Approximate values from a learned model for possibly hypothetical materials

crystal; symmetry; theory; result
AgMgF3; R-3c; ML-HSE06; high-frequency relative permittivity 2.4
orthorhombic LaHfSe2N; Pnma; ML-r2SCAN; r2SCAN high-frequency relative permittivity 9
orthorhombic Na2TiO3; Pca21; ML-r2SCAN; r2SCAN high-frequency relative permittivity 2.9
triclinic Be2InSi2N5; P-1; ML-HSE06; high-frequency relative permittivity 4.5